Machine-learning estimates, not calculations

- monoclinic HfO2, Mn substituting for Hf next to Fe occupying one Hf site: ML-HSE06 (remark: shallow levels aren't counted) transition level above valence band (-1/-2) 2.14 eV
- 4H-SiC, substitutional Mg on the Si site directly beside a single B atom replacing Si: ML-predicted HSE06 (remark: shallow levels aren't counted) 0/-1 ionization level above the VBM 0.7 eV